These calculated values have been blurred a little, so none is exact.

System: the AlAs/GaAs(001) heterojunction; functional: approximate r²SCAN; conduction band discontinuity ΔEc (positive if higher in AlAs): 0.41 eV.
For reference, the approximate r²SCAN+rVV10 with HSE06 band edges valence band discontinuity ΔEv (positive if higher in Ta2O5) for C2/c Ta2O5(110) on Pnma Na2S5(001) is -1.6 eV.
Here the pair binding energy (Fermi level in the middle of the gap, positive = bound) for C on N's site next to interstitial H in Si2N2O (Cmc21) is given by approximate HSE as about 2.33 eV.
When a nearest-neighbor O_As–V_As pair in GaAs (remark: the host may rearrange around O_As–v_As(0); O_As–v_As can rearrange into a lower defect; v_As can rearrange into a lower defect) is treated with approximate HSE, the pair binding energy (neutral defects, positive = bound) is 1.15 eV.
The pair binding energy (neutral defects, positive = bound) obtained with approximate HSE for In on Zn's site next to Mg on Zn's site in wurtzite ZnO (P63mc) is about 0.18 eV.
Within approximate LDA (Quantum ESPRESSO, on a learned potential's structure), the segregation energy normalised per defect for the Rh Σ19(331) GB with F substituting for Rh at the open site comes to -2.56 eV.
The short answer is that the approximate HSE segregation energy E_seg from the GaAs interior for phosphorus occupying the arsenic site at the boundary between the In0.25Ga0.75As layer and the underlying GaAs(001) (1.56×10¹⁴/cm²) is 0.00 eV.
Approximate HSE | a nearest-neighbor Sn_Hf–Cu_i pair in monoclinic HfO2 | pair binding energy ((Sn_Hf-Cu_i)[+] from Sn_Hf[0] + Cu_i[+], positive = bound) | 0.2 eV
Approximate r²SCAN puts the upper-bound migration barrier for 3D percolation for diffusion of interstitial carbon in zircon-type HfSiO4 (No. 141, q=+4) at 2.54 eV.
With the approximate r²SCAN functional, the metastable (0/-) CTL above the VBM for a nearest-neighbor N_O–Ti_Hf pair in ferroelectric orthorhombic HfO2 works out to 1.12 eV.
Turning to Ni2Si on GaAs(001) (remark: this method failed a lab check: a barrier's change between two contacts on one III–V crystal; this method failed a lab check: a barrier's change between two nitrides or other such compounds on Si or Ge), the approximate r²SCAN with HSE06 band edges p-SBH amounts to about 0.62 eV.
The approximate HSE06 + SOC prediction for the valence band discontinuity ΔEv (positive if higher in In0.25Al0.75As0.6875Sb0.3125) of In0.25Al0.75As0.6875Sb0.3125/In0.25Ga0.75As on InP(001) is about -0.28 eV.
The pair binding energy ((Si_Ga-V_O)[3+] from Si_Ga[+] + V_O[2+], positive = bound) obtained with approximate r²SCAN for a nearest-neighbor Si_Ga–V_O pair in beta-Ga2O3 (remark: Si_Ga–v_O(+3) has rearranged away from the named sites) is -0.62 eV.
Question: For a Σ7(123) grain boundary in Ir with substitutional Cl at the tight site, what is the segregation energy normalised per defect in approximate r²SCAN? Answer: about -1.8 eV.
The short answer is that the approximate r²SCAN segregation energy E_seg from the In0.5Ga0.5P interior for Sb_As or Sb_P at the In0.5Ga0.5P/GaAs(001) interface (0.78×10¹⁴/cm²) is about -0.2 eV.
For a system consisting of the Cu Σ5(210) GB with interstitial C (site 2) and a vacancy (expanded site) in a 2× supercell, the approximate r²SCAN (Ansatz, on a learned potential's structure, mesh ang: 32) segregation energy normalised per defect is -0.50 eV.
When a nearest-neighbor F_O–Zr_Y pair in cubic Y2O3 is treated with approximate r²SCAN, the E(d = 4.0 Å) − E(nearest pair) for q = +2 (lowest found) is -0.16 eV.
The entry for Pbcn V2C(110) on F-43m TiCoSb(110) (remark: this method failed a lab check: a barrier's change between two metals on one substrate) records the approximate r²SCAN+rVV10 with HSE06 band edges p-SBH as 0.38 eV.
